Surrogate-model predictions

Q: What does estimated HSE06 give for the Sn_Hf-Sr_Hf pair in polar orthorhombic HfO2 (Pca21)?
A: The binding energy (positive if they attract) (between neutral defects) is 0.42 eV.

Q: What does ML-HSE06 give for Ti in place of one Zr atom paired with a Be interstitial in monoclinic ZrO2?
A: The complex binding energy, Ti_Zr(-1) + Be_i(+1) → Ti_Zr–Be_i(0) is 1.16 eV.

Task: estimate the ML-HSE06 result for an arsenic atom occupying an aluminum site next to a C_Al substitution in α-Al2O3 (R-3c).
Answer: binding energy (positive if they attract) (As_Al(+2) + C_Al(+1) → As_Al–C_Al(+3)) 0.34 eV

Q: What does ML-estimated HSE06 give for the C_Si-Na_i pair in 4H-SiC?
A: The binding energy (positive if they attract) (Fermi level at the conduction band's bottom) is 0.67 eV.

Task: estimate the ML-estimated HSE06 result for the Zn_Si-N_i complex in α-quartz SiO2.
Answer: association energy for Zn_Si(0) + N_i(+2) → Zn_Si–N_i(+2) 2.97 eV

Task: estimate the ML-predicted HSE06 result for a complex of one Fe atom in an interstitial position and an interstitial Ni atom at nearest-neighbour separation in silicon.
Answer: energy lowering upon pairing, Fe_i(+1) + Ni_i(0) → Fe_i–Ni_i(+1) 0.18 eV

Task: estimate the ML-predicted HSE06 result for Cd on the Ga site next to Cl at a N site in wurtzite GaN (P63mc).
Answer: binding energy for all-neutral constituents 3.79 eV

Task: estimate the ML-predicted HSE06 result for a Be atom occupying a Si site next to a vacant Si site in β-Si3N4.
Answer: energy gain upon Be_Si(-2) + v_Si(-3) → Be_Si–v_Si(-5) -1.94 eV

Q: What does surrogate HSE06 give for Zn on Al's site next to interstitial N in w-AlN?
A: The binding energy (positive if they attract) (Zn_Al(-1) + N_i(0) → Zn_Al–N_i(-1)) is 0.32 eV.

Task: estimate the ML-HSE06 result for Ba on Hf's site next to Be on Si's site in hafnon, HfSiO4.
Answer: complex binding energy for total charge -4 -1.31 eV

Q: What does ML-predicted HSE06 give for a nearest-neighbor pair of N at an O site and substitutional Al on the Ga sublattice in β-Ga2O3?
A: The binding energy with pair and constituents neutral is -0.21 eV.

Task: estimate the ML-HSE06 result for a nearest-neighbor pair of substitutional P on the Zr sublattice and Na substituting for Zr in HfZrO4 (Pc) (an ordered alloy).
Answer: binding energy associated with Na_Zr(-3) + P_Zr(+1) → Na_Zr–P_Zr(-2) 1.13 eV